Properties predicted by machine learning for materials that may not exist (not simulated directly).

Cu3Au(111)/monolayer MoTe2 junction | ML-r2SCAN+rVV10 with HSE06 band edges (remark: this method failed a lab check) | n-type barrier height 0.54 eV
monoclinic Mg2ZnSn (Cm, No. 8) | ML-r2SCAN | ω_p 5.74 eV
Im-3m Na(110) on P6/mmm LaGa2(0001) | ML-r2SCAN+rVV10 (remark: this method failed a lab check) | work of separation per unit area 1.40 J/m²
orthorhombic SrCaZnGa2 (Cmc21, No. 36), V_Zn^0 center, Zn-rich chemical potentials | ML-r2SCAN+rVV10 | defect formation energy 1.11 eV
(101) triclinic BaTeO2F4 surface (P1, No. 1), from the bulk band edges | ML-r2SCAN | E_vac − E_VBM 7.85 eV
(001) orthorhombic La3Cr2Si4P2Pd4 surface (P2221, No. 17) | ML-r2SCAN | E_vac − E_F 3.39 eV
tetragonal Ca5Ge3 (P4/ncc, No. 130) | ML-r2SCAN | compression modulus 41.8 GPa
RhPb2 on CdTe(110) | ML-r2SCAN | interfacial energy γ 0.41 J/m²